Estimates for ideal, clean interfaces

We ran estimated r2SCAN+rVV10 on cubic BaSe(100)/tetragonal Ca4Sb2O(001) and found that its work of separation is 0.99 J m-2.